Machine-learning estimates, not calculations

crystal & theory & remark & work of separation [J/m²] \\
\hline
cubic AlSb(110) with a tetragonal Ga2AsP(100) [zincblende (110)] overlayer & surrogate r²SCAN+rVV10 & - & 0.9 \\
cubic CaS(100) with a cubic BaSnO3(110) overlayer & surrogate r²SCAN+rVV10 & - & 0.9 \\
P4/mmm FePt(001) on Fm-3m SrF2(111) & surrogate r²SCAN+rVV10 & this method failed a lab check: work of separation & 0.6 \\
Be(0001) on ZrO2(100) (polar orthorhombic hafnia structure) & surrogate r²SCAN+rVV10 & this method failed a lab check: a work of adhesion's change between two substrates & 1.4 \\
rhombohedral NaYS2(0001) with an orthorhombic MoGe2(001) overlayer & surrogate r²SCAN+rVV10 & this method failed a lab check: work of separation & 0.5 \\
Ni(001) on top of BeAl2O4(101) & surrogate r²SCAN+rVV10 & this method failed a lab check: a work of adhesion's change between two substrates & 1.6 \\
Fm-3m K2O(111) on P63mc BeO(10-10) & surrogate r²SCAN+rVV10 & - & 0.4 \\
orthorhombic Ca3AsN(100) with a cubic ZnS(110) overlayer & surrogate r²SCAN+rVV10 & - & 1.4 \\